Estimated by a model fitted to DFT

NbRu(101) [P4/mmm] grown on Pt₆Si₅(001) [P2₁/m]; estimated r²SCAN+rVV10; W_sep: 4.16 J m-2
vanadium diboride (10-12) [P6/mmm] grown on HgCdO₂(010) [C2/m]; estimated r²SCAN+rVV10 (remark: this method failed a lab check: work of separation); W_sep: 3.24 J m-2
Fm-3m Co(110) on Pm-3n Nb3Sn(110); estimated r²SCAN+rVV10; W_sep: 4.68 J m-2
nickel germanide (001) [Pnma] grown on dicobalt silicide (001) [Pnma]; estimated r²SCAN+rVV10; W_sep: 3.53 J m-2
copper dialuminide (101) [I4/mcm] grown on NbPd₃(101) [I4/mmm]; estimated r²SCAN+rVV10; W_sep: 3.95 J m-2
ThNi₂(10-11) [P6/mmm] grown on Mo₃Ge(110) [Pm-3n]; estimated r²SCAN+rVV10; W_sep: 3.89 J m-2
platinum(111) on top of CrB-structured tantalum monoboride (111); estimated r²SCAN+rVV10 (remark: this method has passed no lab check, and failed one on pairs that react); W_sep: 4.97 J m-2
Y₂BiO₂(103) [I4/mmm] grown on TiAlN₂(001) [P4/mmm] [rock salt (100)]; estimated r²SCAN+rVV10; W_sep: 1.5 J m-2